Estimated by a model fitted to DFT

At the ML-estimated HSE06 level, the 1NN complex of F occupying one O site with Ni at a site normally held by Al in theta-Al2O3 in C2/m shows a complex binding energy with E_F at the valence band's top of -0.48 eV. At the ML-predicted HSE06 level, an extra C atom between lattice sites immediately neighbouring C occupying one S site in bulk 2H-WS2 shows a binding energy with pair and constituents neutral of 4.4 eV. According to estimated HSE06, Mg at a Ga site paired with a P atom occupying an O site in β-Ga2O3 in C2/m has a binding energy (positive if they attract) (Mg_Ga(0) + P_O(+5) → Mg_Ga–P_O(+5)) of 2.41 eV. According to ML-estimated HSE06, Zn on the Al sublattice with Sn occupying one Al site as its nearest neighbour in wurtzite AlN has a complex binding energy with E_F at the conduction band's bottom of -0.31 eV. According to ML-predicted HSE06, a complex of Li at a Ge site and a Cl atom at an interstitial site in alpha-quartz GeO2 has a complex binding energy, Li_Ge(-1) + Cl_i(+1) → Li_Ge–Cl_i(0) of 2.88 eV. At the surrogate HSE06 level, the 1NN complex of one Sb atom in place of a host Si atom with the Ta-on-Si substitution in silicon shows a binding energy, neutral complex from neutral partners of 0.39 eV. At the ML-HSE06 level, Sc on Si's site next to interstitial Mn in 4H-SiC shows a binding energy, neutral complex from neutral partners of 2.68 eV. At the surrogate HSE06 level, the first-neighbour pair formed by the Te_O substitutional defect and an interstitial Na atom in alpha-quartz SiO2 shows a binding energy (positive if they attract) (Te_O(0) + Na_i(+1) → Te_O–Na_i(+1)) of 0.28 eV. According to estimated HSE06, Al substituting for Hf adjacent to a single As atom replacing O in HfZrO4 in Pc (an ordered alloy) has a binding energy associated with Al_Hf(-1) + As_O(-1) → Al_Hf–As_O(-2) of 0.52 eV. At the ML-estimated DFT-HSE06 level, a complex of a Si vacancy and interstitial vanadium in beta-Si₃N₄ in P6₃/m shows a binding energy (positive if bound) for neutral pair from neutral constituents of 8.61 eV. According to surrogate HSE06, substitutional W on the Hf site adjacent to substitutional Sn on the Hf site in o-HfO2 in Pca21 has a defect-pair binding energy for Sn_Hf(-2) + W_Hf(-3) → Sn_Hf–W_Hf(-5) of -0.49 eV. According to surrogate HSE06, interstitial Be paired with an O_i interstitial in cubic diamond (C) has an energy gain upon Be_i(+1) + O_i(0) → Be_i–O_i(+1) of 1.48 eV. At the ML-estimated HSE06 level, Mn occupying one Ga site next to a single Y atom replacing Ga in wurtzite GaN in P63mc shows a binding energy (positive if they attract) (Fermi level at the conduction band's bottom) of 0.08 eV. According to ML-HSE06, the nearest-neighbour configuration of one F atom in place of a host Te atom and the Si-on-Cd substitution in zinc-blende CdTe in F-43m has a pair binding energy for a Fermi level at mid-gap of -0.06 eV. At the ML-estimated HSE06 level, one As atom in place of a host S atom adjacent to Hf occupying one Mo site in 2H-MoS2 in P63/mmc shows a binding energy (positive if they attract) (As_S(-1) + Hf_Mo(-1) → As_S–Hf_Mo(-2)) of -0.26 eV. At the estimated HSE06 level, P in place of one Si atom paired with a Be atom at an interstitial site in zinc-blende SiGe (an ordered alloy) shows a Fermi-level-dependent binding energy at the conduction band's bottom of 0.2 eV. At the ML-estimated HSE06 level, a pair made of an O vacancy and a vanadium interstitial defect in monoclinic indium gallium zinc oxide (InGaZnO4) in P2/m (ordered alloy) shows a binding energy (positive if they attract) (Fermi level at mid-gap) of -1.05 eV. At the ML-predicted HSE06 level, an Al_Si substitution paired with a missing Hf atom in HfSiO4 in I41/amd shows a complex binding energy, Al_Si(-1) + v_Hf(-4) → Al_Si–v_Hf(-5) of -1.3 eV. According to ML-estimated HSE06, La on the Sc site paired with an extra, interstitial Sc atom in bixbyite Sc2O3 has a binding energy (positive if they attract) (La_Sc(0) + Sc_i(+2) → La_Sc–Sc_i(+2)) of 0.28 eV. At the ML-predicted HSE06 level, the Cu_Sn-Ge_Sn complex in rutile SnO2 in P42/mnm shows an energy released by the reaction Cu_Sn(+1) + Ge_Sn(0) → Cu_Sn–Ge_Sn(+1) of 0.4 eV. According to ML-predicted HSE06, Na replacing a La atom next to Si in place of one La atom in A-La2O3 has a binding energy for Na_La(-2) + Si_La(-1) → Na_La–Si_La(-3) of 0.1 eV. At the ML-predicted HSE06 level, interstitial Cl next to interstitial O in bixbyite In2O3 shows a binding energy for all-neutral constituents of 0.37 eV. According to ML-predicted HSE06, a complex of Ga occupying one W site and a single Nb atom replacing W at nearest-neighbour separation in bulk 2H-WSe2 has a Fermi-level-dependent binding energy at mid-gap of -0.6 eV. At the estimated HSE06 level, Mg on B's site next to Si on As's site in cubic BAs shows an energy gain upon Mg_B(-1) + Si_As(-1) → Mg_B–Si_As(-2) of -0.84 eV. At the ML-predicted HSE06 level, the nearest-neighbour configuration of the S_O substitutional defect and a single Mg atom replacing O in rock-salt MgO shows a binding energy for all-neutral constituents of 0.96 eV. According to estimated HSE06, substitutional Ge on the Ti site as a nearest neighbour of one Cr atom in an interstitial position in tetragonal SrTiO3 in I4/mcm has a pair binding energy for a Fermi level at the host's own trapped hole's level of 0.18 eV. According to surrogate HSE06, potassium in place of one zinc atom paired with a Sn_Zn substitution in ZnTe in F-43m has an energy lowering upon pairing, K_Zn(-1) + Sn_Zn(+2) → K_Zn–Sn_Zn(+1) of 0.65 eV. At the ML-HSE06 level, an Ag atom occupying a Ga site next to Zr substituting for In in CuAu-type InGaAs2 (an ordered alloy) shows a binding energy (Fermi level at mid-gap) of 0.49 eV. At the ML-HSE06 level, the N_B-Na_i pair in h-BN in P63/mmc shows a binding energy (attraction positive) for N_B(+1) + Na_i(+1) → N_B–Na_i(+2) of -1.03 eV. According to ML-predicted HSE06, a W atom occupying a La site next to a Co_i interstitial in rhombohedral LaAlO3 has a neutral binding energy of 1.58 eV. At the estimated HSE06 level, Ag on Ge's site next to vanadium (V, which isn't a vacancy) on Ge's site in diamond-cubic Ge in Fd-3m shows a pair binding energy ($\mathrm{Ag_{Ge}}^{2-}$ + $\mathrm{vanadium_{Ge}}^{1+}$ -> ($\mathrm{Ag_{Ge}}$–$\mathrm{vanadium_{Ge}}$)$^{1-}$, positive if bound) of 1.14 eV. At the ML-estimated HSE06 level, Ta on Sn's site next to interstitial Mn in alpha-SnO in P4/nmm shows a fixed-charge binding energy (q = +2) of -0.01 eV.